{"compound": "Ca2Mg6Si3", "space_group": "P-62m", "method": "ML-DFT (r2SCAN)", "interband ε2 (0.75 eV)": 17.6}
{"compound": "tetragonal Ba₃Sr₂In₂₀Cu₁₂", "space_group": "I4̄2m", "method": "ML-DFT (r2SCAN)", "interband ε2 (0.75 eV)": 67}
{"compound": "Mn6NiRh", "space_group": "P4/mmm", "method": "ML-DFT (r2SCAN)", "interband ε2 (0.75 eV)": 23.9}
{"compound": "tetragonal CaAuZnGe₂", "space_group": "I4̄m2", "method": "ML-DFT (r2SCAN)", "interband ε2 (0.75 eV)": 13.7}
{"compound": "tetragonal La₈Ir₅Pt", "space_group": "I4̄", "method": "ML-DFT (r2SCAN)", "interband ε2 (0.75 eV)": 35.6}
{"compound": "orthorhombic Ti₅NbIr₆", "space_group": "Immm", "method": "ML-DFT (r2SCAN)", "interband ε2 (0.75 eV)": 32.1}
{"compound": "Sm4B3Ga16", "space_group": "P4/mmm", "method": "ML-DFT (r2SCAN)", "interband ε2 (0.75 eV)": 64}
{"compound": "tetragonal FeNiLi₂", "space_group": "I4̄m2", "method": "ML-DFT (r2SCAN)", "interband ε2 (0.75 eV)": 22.8}
{"compound": "orthorhombic Y₃CuIr₂", "space_group": "Cmmm", "method": "ML-DFT (r2SCAN)", "interband ε2 (0.75 eV)": 44.7}
{"compound": "tetragonal Fe₆Co₂Ni₉Ir₃", "space_group": "I4mm", "method": "ML-DFT (r2SCAN)", "interband ε2 (0.75 eV)": 54}
{"compound": "monoclinic H₆In₅Ge", "space_group": "P2/m", "method": "ML-DFT (r2SCAN)", "interband ε2 (0.75 eV)": 31.7}
{"compound": "monoclinic Ca₅LaSe₆", "space_group": "C2/m", "method": "ML-r2SCAN+rVV10", "interband ε2 (0.75 eV)": 0.225}
{"compound": "RhFeZn2", "space_group": "I4/mmm", "method": "ML-DFT (r2SCAN)", "interband ε2 (0.75 eV)": 29.6}
{"compound": "tetragonal Ca₂Cu₄GeP₃", "space_group": "P4̄m2", "method": "ML-DFT (r2SCAN)", "interband ε2 (0.75 eV)": 37.1}
{"compound": "monoclinic In₂Hf₆La", "space_group": "C2/m", "method": "ML-DFT (r2SCAN)", "interband ε2 (0.75 eV)": 49.1}
{"compound": "tetragonal TaAgPd₆", "space_group": "I4/mmm", "method": "ML-DFT (r2SCAN)", "interband ε2 (0.75 eV)": 34.4}
{"compound": "hexagonal YNiAl", "space_group": "P6̄2m", "method": "ML-DFT (r2SCAN)", "interband ε2 (0.75 eV)": 38.8}
{"compound": "tetragonal Sr₄Mg₂Si₅Pd₃Ru₂", "space_group": "P4̄m2", "method": "ML-DFT (r2SCAN)", "interband ε2 (0.75 eV)": 28.7}
{"compound": "cubic Zn₃Ag", "space_group": "Pm3̄n", "method": "ML-DFT (r2SCAN)", "interband ε2 (0.75 eV)": 46.0}
{"compound": "hexagonal CaAgCu", "space_group": "P6̄m2", "method": "ML-DFT (r2SCAN)", "interband ε2 (0.75 eV)": 19.5}
{"compound": "Nb2MoS6", "space_group": "C2/m", "method": "ML-r2SCAN+rVV10", "interband ε2 (0.75 eV)": 8.9}
{"compound": "WCrRh6", "space_group": "P4/mmm", "method": "ML-DFT (r2SCAN)", "interband ε2 (0.75 eV)": 65}
{"compound": "hexagonal La₁₀Ge₃Bi₃", "space_group": "P6̄2m", "method": "ML-DFT (r2SCAN)", "interband ε2 (0.75 eV)": 24.5}
{"compound": "BaSr3Ga2Rh6", "space_group": "Cm", "method": "ML-DFT (r2SCAN)", "interband ε2 (0.75 eV)": 39.3}